Surrogate-model predictions

| Formula | Symmetry | System | Theory | Migration barrier [eV] |
|---|---|---|---|---|
| GaSb | F-43m | F migration by the interstitial mechanism, zinc-blende, charge -1 | ML-r²SCAN | 0.93 |
| C1 Si1 | No. 216 | Hfᵢ diffusion, 3C, charge state +2 | surrogate r²SCAN | 1.96 |